{"compound": "KCsThSe₃", "space_group": "Cmcm, No. 63", "method": "ML-r²SCAN shifted to the HSE06 gap", "n at 589 nm": 2.29}
{"compound": "HfFeRuSn", "space_group": "F4̄3m, No. 216", "method": "ML-r²SCAN shifted to the HSE06 gap", "n at 589 nm": 5.01}
{"compound": "C₁₀H₁₀Ta₄O₈U", "space_group": "P1̄, No. 2", "method": "ML-r²SCAN+rVV10 shifted to the HSE06 gap", "n at 589 nm": 2.13}
{"compound": "SmScSn₂O₇", "space_group": "C2, No. 5", "method": "ML-r²SCAN shifted to the HSE06 gap", "n at 589 nm": 1.93}